At the ML-HSE06 with spin–orbit coupling level, the interface of Al0.5625Ga0.4375As with AlP grown on GaAs(001) (remark: this method failed a lab check) shows a VBO (Al0.5625Ga0.4375As − AlP) of 0.61 eV.